Estimates from a network trained on simulations for materials that may not exist:

| Crystal | Symmetry | Theory | Effective hole mass [mₑ] |
|---|---|---|---|
| C8H18I4Sn2 | P-1 | ML-r²SCAN+rVV10 | 1.41 |